Q: What does an ML model of a dielectric-dependent hybrid+SOC give for the β-Al1.25In0.25Ga0.5O3/β-(Al0.625Ga0.375)2O3 heterojunction, (001) orientation, at the in-plane lattice constant of β-Al0.5Ga1.5O3 (remark: this method failed a lab check)?
A: The conduction band offset (β-Al1.25Ga0.75O3 relative to β-Al1.25In0.25Ga0.5O3) is 0.47 eV.

Task: estimate the ML-r2SCAN meta-GGA result for H12K2N6Ti in P-6m2, No. 187.
Answer: mh* 2.67 mₑ

Q: What does ML-r2SCAN meta-GGA give for MoNi in contact with a-Al2O3, interfacial oxygen 4.5 nm⁻² (remark: a learned potential made the glass; this method failed a lab check)?
A: The Φm,eff is 4.92 eV.

Task: estimate the ML model of the study of a defect (r2SCAN+rVV10, against HSE06's band edges) result for a hydrogen interstitial in GeSe (germanium(II) selenide) in Pnma, No. 62 (remark: further charges may be stable).
Answer: formation energy of the defect with the Fermi level at mid-gap, under growth conditions that favour it 1.63 eV